Properties predicted by machine learning for known or invented materials (not calculations).

When P_O in yttrium orthovanadate (YVO₄) (space group I4₁/amd, No. 141) (at the defect's most favorable μ limit) is calculated with ML-r2SCAN with HSE06 band edges (remark: further charges may be stable), the defect formation energy E^f for a mid-gap Fermi level is 3.8 eV. When monolayer WSSe (S side down) on Ir(111) is calculated with ML-r2SCAN+rVV10, the energy per unit area to separate the interface into unrelaxed slabs is 1.2 J/m2. When CaSc₂Se₄(0001) (space group R-3m, No. 166) is calculated with ML-r2SCAN+rVV10, the VBM depth below vacuum is 6.8 eV. We ran ML-HSE06 on a learned potential's paths on S migration by the vacancy mechanism in Ca2SnGeS4 (space group Cm) (charge: -2, path: the easiest) and found that its migration energy ΔEm is 0.7 eV. When Ba₂O₈TiZr₂ (space group P4bm, No. 100) is calculated with ML-HSE06, the high-frequency dielectric constant is 3.9. When AgLi₂P (space group Cmcm, No. 63) is calculated with ML-r2SCAN+rVV10 (remark: without LO-TO splitting), the maximum zone-center phonon frequency (no LO-TO splitting) is 414 cm-1. We ran ML-r²SCAN on Fe₃Se₂Si₄ (space group Cmcm, No. 63) and found that its incompressibility is 113 GPa. We ran ML-r2SCAN+rVV10 with HSE06 band edges on Sc(0001) on CaWO4(001) (scheelite structure) and found that its electron barrier height is 0.9 eV. When melt-quenched amorphous Y₀.₅₂Si₀.₃₉Mg₀.₀₉O₁.₆₅ is calculated with ML-HSE06 (remark: a learned potential made the glass), the estimated band gap Eg including band-tail states is 5.5 eV. We ran ML-r²SCAN on the (331) surface of Pd2GaNi (space group Fm-3m) and found that its surface energy per unit area is 1.6 J/m2. We ran ML-r²SCAN on melt-quenched amorphous Ga₀.₅₇Ti₀.₂₂La₀.₂₁O₁.₆₁ (remark: a learned potential made the glass) and found that its static dielectric constant ε0 is 17. When Co₂CrIr (space group P4/mmm, No. 123) is calculated with ML-r²SCAN, the estimated bandgap is 0.0 eV. We ran ML-HSE06 with spin-orbit coupling on germanium ditelluride (GeTe₂) (space group P4₁2₁2, No. 92) and found that its estimated bandgap is 0.7 eV. When amorphous Si50Al29B21 oxynitride with 34% N is calculated with ML-r²SCAN (remark: a learned potential made the glass), the static dielectric constant ε0 is 6.2. When melt-quenched amorphous silicon-carbon (59 at.% Si and 41 at.% C, 2.223 g/cm3) is calculated with ML-r²SCAN (remark: a learned potential made the glass), the static dielectric constant ε0 is 14. When a ZrTe₂ contact to 1L Bi₂Te₃ is calculated with ML-r2SCAN+rVV10 with HSE06 band edges (remark: this method failed a lab check), the electron barrier height is -0.1 eV. When Mn₄Ti₅W (space group Pbcm, No. 57) is calculated with ML-r²SCAN, the incompressibility is 105 GPa. We ran ML-r2SCAN+rVV10 with HSE06 band edges on a Ti (11-20) contact to 1L α-In₂Se₃ (tetrahedral In down) (remark: this method failed a lab check) and found that its electron barrier height is 0.4 eV. When AgInMgTe₃ (space group P3₂, No. 145) is calculated with ML-r2SCAN+rVV10, the formation energy per atom is -0.5 eV per atom. We ran ML-r²SCAN on Mg3La on Si(001) and found that its interface energy per unit area is 0.0 J/m2. When Ba2Be4Sb3N9 (space group Pm) is calculated with ML-r²SCAN, the effective mass of electrons is 0.4 mₑ. When CaO₈P₂Zr (space group I-4m2, No. 119) is calculated with ML-r²SCAN, the G is 78 GPa. When Rb and V on each other's sites in RbBi2VO6 (space group Cc) (charge: 0) is calculated with ML-r²SCAN, the site-exchange energy for two neighboring atoms is 3.8 eV. When K₂MoSe₇Y(10-1) (space group C2, No. 5) is calculated with ML-r2SCAN+rVV10, the VBM depth below vacuum is 4.7 eV. We ran ML-HSE06 + SOC on the InP–ZnTe₀.₅₆₂₅Se₀.₄₃₇₅ heterointerface, (110) orientation, at the in-plane lattice constant of InAs (remark: this method failed a lab check) and found that its valence band step from the second layer to the first layer is 0.0 eV. When S₃₁Zn₃₂ (space group P-43m, No. 215) is calculated with ML-r²SCAN, the G is 35 GPa. When melt-quenched amorphous Si₀.₆₉Ge₀.₁₈P₀.₁₃O₂.₀₆ is calculated with ML-r²SCAN (remark: a learned potential made the glass), the static dielectric constant ε0 is 4.3. We ran ML-r²SCAN on Al₆Mg₃NiTa₂ (space group Fd-3m, No. 227) and found that its plasma frequency ωp is 2.3 eV. We ran ML-r2SCAN+rVV10 on amorphous In86Ti14 oxide (remark: a learned potential made the glass) and found that its E_form is -2.0 eV per atom. We ran ML-r²SCAN on ScPd2ZnTa2 (space group R3) and found that its G is 45 GPa. We ran ML-r2SCAN+rVV10 on melt-quenched amorphous Si₀.₅₄La₀.₄₆O₁.₇₇ (remark: a learned potential made the glass) and found that its E_form is -3.4 eV per atom. When Cu₂Pd₉W (space group P4/mmm, No. 123) is calculated with ML-PBEsol, the electrical resistivity at 300 K is 25 μΩ cm.